Rough figures, taken from calculations and perturbed at random.

We consider a Be–Sc defect pair ($\mathrm{Be_{Si}}$–$\mathrm{Sc_{Si}}$) in 4H-SiC (remark: Be_Si–Sc_Si can rearrange into a lower defect), for which the approximate r²SCAN binding energy E$_{b}$ (($\mathrm{Be_{Si}}$-$\mathrm{Sc_{Si}}$)$^{-3}$ from $\mathrm{Be_{Si}}^{-2}$ + $\mathrm{Sc_{Si}}^{-1}$, positive means attraction) is about -0.72 eV.
Going by approximate r2SCAN+rVV10 with HSE06 band edges, the conduction band offset E$_{c}$(top layer) − E$_{c}$(bottom layer) for 1L-WTeSe/1L-WSe$_{2}$ should be -0.16 eV.
Next is the In$_{0.5}$Al$_{0.5}$As/In$_{0.5}$Ga$_{0.5}$As(001) heterojunction with an interfacial Cu interstitial (2D concentration of 1.44×10¹⁴ atoms per cm²), where approximate r²SCAN puts the partitioning energy (bulk In$_{0.5}$Al$_{0.5}$As minus bulk In$_{0.5}$Ga$_{0.5}$As) at about 0.20 eV.
What does approximate r²SCAN give for the migration barrier in all three dimensions of diffusion of interstitial Zn in GaP (charge state 0)? about 0.7 eV.
This section concerns a hexagonal WN (0001) contact on cubic ZrO$_{2}$ (111) (remark: this method failed a lab check: a barrier's change between two metals on one substrate), whose Schottky barrier height for electrons in approximate r2SCAN+rVV10 with HSE06 band edges is 1.37 eV.
The approximate r²SCAN functional places the energy required to form a vacancy for migration of the $\mathrm{Nb_{Al}}$–$\mathrm{V_{Al}}$ pair in Al at 0.6 eV.
Approximate r²SCAN ΔE$_{seg}$ (deepest site) for S in Pt at 850 K: about -1.9 eV.
For reference, the approximate HSE06 migration barrier in all three dimensions for Pd migration by the interstitial mechanism in CdTe (F-43m, zinc-blende, charge 0) is about 0.40 eV.
Approximate HSE06 predicts the migration barrier in all three dimensions for Ni migration by the interstitial mechanism in BN (F-43m, zinc-blende, charge +2, unpaired electrons: 2) to be 1.9 eV.
Approximate r²SCAN | diffusion of interstitial Ge in SiC (P6$_{3}$mc, #186, 4H, charge state 0) | migration energy barrier E$_{m}$ parallel to the (0 0 1) plane | 2.17 eV
